Compound; Method; Remark; Hole barrier from the first layer into the second [eV]
Al0.625Ga0.375As0.375Sb0.625/In0.25Al0.75Sb on AlSb(001); ML-HSE06 + spin-orbit coupling; this method failed a lab check; 0.0